Machine-learning estimates, not calculations

Formula, Method, Remark, W_sep [J m-2]
Ti-terminated 211 MAX-type Ti₂AlN(0001)/Al₃Sc(111) interface, estimated r²SCAN+rVV10, "this method has passed no lab check, and failed one on pairs that react", 3.82
I4/mmm PbF₄(001)/P6₃/mmc BN(0001) stack, estimated r²SCAN+rVV10, -, 0.45
TiAl-terminated antiperovskite-type Ti₃AlC(111)/Mg(0001) interface, estimated r²SCAN+rVV10, "this method has passed no lab check, and failed one on pairs that react", 2.21
P6₃/mcm Hf₅Si₃(101̄0)/Fm3̄m Pd(100) stack, estimated r²SCAN+rVV10, -, 5.25
P4̄m2 AlInAs₂(100) [zincblende (110)]/Pnma SnS(100) stack, estimated r²SCAN+rVV10, -, 0.33
P2₁3 CoSi(111)/6H SiC(0001)A stack, estimated r²SCAN+rVV10, this method failed a lab check: work of separation, 5.12
P6/mmm LaGa₂(0001)/Im3̄m V(111) stack, estimated r²SCAN+rVV10, -, 4.54
Pm3̄n Mo₃Ga(110)/Pnma ThS₂(011) stack, estimated r²SCAN+rVV10, this method failed a lab check: work of separation, 2.51
P2₁3 PtAl(111)/R3m ZrCl₂(0001) stack, estimated r²SCAN+rVV10, this method failed a lab check: work of separation, 0.37
R3̄m Bi(0001)/P4₁2₁2 TeO₂(110) stack, estimated r²SCAN+rVV10, this method failed a lab check: work of separation, 0.33
P4/mmm CuAu(110)/Fm3̄m Au(110) stack, estimated r²SCAN+rVV10, -, 2.59
P3̄m1 TiTe₂(0001)/P4/mmm CoPt(001) stack, estimated r²SCAN+rVV10, -, 1.48
P4132 Nb3Al2C(110) on Fd-3m Lu2Ti2O7(110), estimated r²SCAN+rVV10, this method failed a lab check: work of separation, 1.84
Cmcm ScGe(111)/P2₁/c NdPO₄(010) stack, estimated r²SCAN+rVV10, this method failed a lab check: work of separation, 0.89
Pm3̄m HfRu(111)/Pm3̄m SrMg(111) stack, estimated r²SCAN+rVV10, -, 2.98
Fd3̄m LaPt₂(110)/Cmcm ZrGe₂(010) stack, estimated r²SCAN+rVV10, -, 2.87
P4₁32 Ta₃Al₂C(100)/Pm3̄m TbZn(100) stack, estimated r²SCAN+rVV10, -, 3.59
Pnma IrGe(001)/P4₂/mnm MgF₂(101) stack, estimated r²SCAN+rVV10, this method failed a lab check: work of separation, 0.44
P63/mmc ScAl3C3(0001) on P3121 BaZnO2(10-10), estimated r²SCAN+rVV10, -, 3.01
Fm-3m TaN(100) on F-43m ScPtSb(110), estimated r²SCAN+rVV10, this method failed a lab check: work of separation, 1.94
P4/nmm LaOCl(001) on P63/mmc Al5C3N(0001), estimated r²SCAN+rVV10, -, 0.3
Pm3̄m LaPb₃(100)/Im3̄m K(100) stack, estimated r²SCAN+rVV10, -, 0.74
Ibam V6Si5(011) on Pnma Pt2Ge3(100), estimated r²SCAN+rVV10, -, 3.05
Fm3̄m Na₂Te(110)/I4/mmm Ba₄Sb₂O(001) stack, estimated r²SCAN+rVV10, -, 0.42
Pm3̄m LuPd(110)/Immm V₃B₄(001) stack, estimated r²SCAN+rVV10, -, 3.39
Pmn2₁ Ag₃PS₄(100)/F4̄3m AgI(100) stack, estimated r²SCAN+rVV10, -, 0.88
I4/mcm Mo₂B(211)/P4/mmm FePt(001) stack, estimated r²SCAN+rVV10, -, 5.48
I4/mmm In(110)/I4/mcm Zr₂Ni(211) stack, estimated r²SCAN+rVV10, -, 2.61
Fm3̄m HgF₂(111)/I4/mmm Sr₄P₂O(110) stack, estimated r²SCAN+rVV10, -, 2.33
Fm-3m Al(100) on Im-3m Mo(111), estimated r²SCAN+rVV10, -, 4.26
C2/m NbAs₂(001)/P4₂/mnm IrO₂(110) stack, estimated r²SCAN+rVV10, -, 3.62
P-3m1 Er2O2Se(0001) on P-3m1 Ho2O2Se(01-11), estimated r²SCAN+rVV10, -, 1